The (100) surface of LaMg (Pnma) was studied in an ML model of the study of adsorption in HSE06+D4 (starting from r²SCAN's structures), where its adsorption energy of CO by HSE06+D4 equals -2.60 eV.

The (100) surface of CuAsS (P213) was studied in ML-BEEF-vdW, on RPBE's structures, where its adsorption energy of H by BEEF-vdW equals 0.16 eV.

the CoFePd4(112) surface (P4/mmm) was studied in ML-r2SCAN meta-GGA, where its adsorption energy of H by r2SCAN equals -0.52 eV.

Within ML-r2SCAN meta-GGA, the Cu3LiSi(001) surface (Cmcm) is found to have an adsorption energy of C by r2SCAN of 3.46 eV.

the BaNa2Te2(0001) surface (P-3m1) was studied in an ML model of the study of adsorption in HSE06 (starting from r²SCAN+rVV10's structures), where its adsorption energy of O by HSE06 equals 2.03 eV.

Within an ML model of the study of adsorption in HSE06+D4 (starting from r²SCAN's structures), the (100) surface of Al4Sb3N (P-43m) is found to have an adsorption energy of H2O by HSE06+D4 of -0.89 eV.

Within ML-r2SCAN meta-GGA, the Fe7GeNb4(11-22) surface (P-3m1) is found to have an adsorption energy of S by r2SCAN of -3.31 eV.

Within an ML model of the study of adsorption in HSE06+D4 (starting from r²SCAN's structures), the (311) surface of La2Sn2O7 (Fd-3m) is found to have an adsorption energy of H by HSE06+D4 of -1.47 eV.

Within ML-r2SCAN meta-GGA, the (0001) surface of Pt3Co2 (R-3m) is found to have an adsorption energy of CO by r2SCAN of -1.22 eV.

Within ML-RPBE, the BaO8Zn7(01-12) surface (P3m1) is found to have an adsorption energy of N by RPBE of 2.64 eV.

Within ML-RPBE, the AgCuInMg(110) surface (F-43m) is found to have an adsorption energy of N by RPBE of 1.01 eV.

The (010) surface of Sn2Ga (Cmcm) was studied in ML-RPBE, where its adsorption energy of O by RPBE equals 0.69 eV.

Within ML-r2SCAN meta-GGA, the niobium monochloride(0001) surface (R-3m) is found to have an adsorption energy of OOH by r2SCAN of 4.62 eV.

Within an ML model of the study of adsorption in HSE06+D4 (starting from r²SCAN's structures), the Cu6Dy9O13V5(100) surface (F-43m) is found to have an adsorption energy of H by HSE06+D4 of -0.96 eV.

the ordered Hf0.5Zr0.5SnSe(0001) surface (R3m) was studied in ML-r2SCAN meta-GGA, where its adsorption energy of H by r2SCAN equals 0.12 eV.

Within ML-RPBE, the CaCu2Mn2(001) surface (I4/mmm) is found to have an adsorption energy of H by RPBE of -0.29 eV.

Within ML-r2SCAN meta-GGA, the (110) surface of Na2Ti14Al3S28 (P-1) is found to have an adsorption energy of H by r2SCAN of -0.25 eV.

The (010) surface of ScCe2N (Cmc21) was studied in ML-RPBE, where its adsorption energy of H by RPBE equals -0.78 eV.

the germanous oxide(101) surface (P4/mmm) was studied in ML-r2SCAN meta-GGA, where its adsorption energy of OH by r2SCAN equals 0.22 eV.

the Ir8Pd7SiSr3(001) surface (Amm2) was studied in ML-RPBE, where its adsorption energy of Cl by RPBE equals -1.86 eV.

the tricopper silicide(110) surface (Cmcm) was studied in ML-RPBE, where its adsorption energy of C by RPBE equals 3.52 eV.

Within ML-RPBE, the Ba4CuRuZn2(11-23) surface (P-6m2) is found to have an adsorption energy of CO by RPBE of -1.57 eV.

the CCoCrGa(01-11) surface (P-3m1) was studied in ML-RPBE, where its adsorption energy of CO by RPBE equals -1.44 eV.

Within an ML model of the study of adsorption in HSE06 (starting from r²SCAN's structures), the AgBaCsH4(11-20) surface (P3m1) is found to have an adsorption energy of CO by HSE06 of -0.28 eV.